A fitted model's guesses for materials that may not exist

Eu₂TiWO₆ (P2₁/c), V_O⁰, O-rich limit
functional: ML-r2SCAN
formation enthalpy: 6.0 eV

HgBeS2 (I-42d), neutral S vacancy, S-rich
functional: ML-r2SCAN
formation enthalpy: 2.1 eV

AgAlS₂ (Pna2₁), V_S⁰, S-rich limit
functional: ML-r²SCAN+rVV10
formation enthalpy: 3.1 eV

Ba2Nb2O7 (Pbcn), neutral O vacancy, O-rich
functional: ML-r2SCAN
formation enthalpy: 5.7 eV

InSc4N3 (P63/mmc), neutral In vacancy, In-rich
functional: ML-r2SCAN
formation enthalpy: 2.2 eV

Sr8In4CoGe3 (C2/m), neutral Sr vacancy, Sr-rich
functional: ML-r2SCAN
formation enthalpy: 1.9 eV

Au₂GeO₄Se (Pbcm), V_Ge⁰, Ge-rich limit
functional: ML-r2SCAN
formation enthalpy: 7.3 eV

Ba₄Ir₃S₁₀ (Cmce), V_Ba⁰, Ba-rich limit
functional: ML-r2SCAN
formation enthalpy: 6.2 eV

BaSb₄O₆ (Pm), V_Ba⁰, Ba-rich limit
functional: ML-r2SCAN
formation enthalpy: 7.4 eV

MgO₂ (R3̄m), V_O⁰, O-rich limit
functional: ML-r²SCAN+U
formation enthalpy: 0.8 eV

Ca₁₂RuV₇O₃₂ (P1), Vac_V⁰, V-rich limit
functional: ML-r2SCAN
formation enthalpy: 11.7 eV

K₄Y₃SbSe₈ (R3̄m), V_Se⁰, Se-rich limit
functional: ML-r2SCAN
formation enthalpy: 3.7 eV